These calculated values have been blurred a little, so none is exact

approximate HSE06 run on monoclinic HfO2 in P21/c, Ca on Hf's site next to Sn on Hf's site (remark: the host may rearrange around Ca_Hf–Sn_Hf(0); the host may rearrange around Ca_Hf(0)) finished: binding energy (positive if they attract) (Fermi level at the host's own trapped hole's level) = 0.29 eV